TiLa deposited on amorphous silica | ML-r2SCAN meta-GGA (remark: a learned potential made the glass; this method failed a lab check) | Φm,eff 3.07 eV
largely disordered TiZr deposited on amorphous alumina | ML-r2SCAN meta-GGA (remark: a learned potential made the glass; this method failed a lab check) | Φm,eff 3.59 eV